Values estimated by a neural network for real and hypothetical materials:

Compound; Theory; Remark; Result
amorphous In78Ga19Zn3 oxide; ML-r2SCAN+rVV10; a learned potential made the glass; Young's modulus of elasticity 110 GPa
hexagonal LaCu₂(0001)/hexagonal Sc₂O₂S(0001) interface; ML-r2SCAN+rVV10 with HSE06 band edges; this method failed a lab check; Schottky barrier Φn 0.55 eV